Machine-learning estimates for materials that may not exist

Within ML-r2SCAN+rVV10, Fd-3m Ca2Ta2O7(110) on Fd-3m Si(100) (remark: this method failed a lab check) is found to have an ideal work of separation (W_sep) of 1.17 J m⁻².
Within ML-r2SCAN+rVV10, Fm-3m Na2Se (110) covered by Fm-3m CdF2 (110), coincidence cell 3 (remark: this method failed a lab check) is found to have an ideal work of separation (W_sep) of 1.06 J m⁻².
Pn-3m SiC2N4(100) on Cmcm CrB(010) was studied in ML-r2SCAN+rVV10 (remark: this method failed a lab check), where its ideal work of separation (W_sep) equals 2.26 J m⁻².
I-42d CuInS2 (110) covered by Cmce LaOS (201) was studied in ML-r2SCAN+rVV10 (remark: this method failed a lab check), where its ideal work of separation (W_sep) equals 0.86 J m⁻².
Within ML-r2SCAN+rVV10, R-3m Sr2NBr (0001) covered by P63/mmc NiAs (10-10), coincidence cell 3 (remark: this method failed a lab check) is found to have an ideal work of separation (W_sep) of 0.31 J m⁻².
P21/m HfS3 (001) covered by I4/mmm MoSi2 (001) was studied in ML-r2SCAN+rVV10 (remark: this method failed a lab check), where its ideal work of separation (W_sep) equals 0.72 J m⁻².
Fm-3m Au(111) on P-1 CaGe2S5(10-1) was studied in ML-r2SCAN+rVV10 (remark: this method failed a lab check), where its ideal work of separation (W_sep) equals 0.60 J m⁻².
Within ML-r2SCAN+rVV10, Pmmn Cu3Al(100) on Pnma GeS(100) (remark: this method failed a lab check) is found to have an ideal work of separation (W_sep) of 0.87 J m⁻².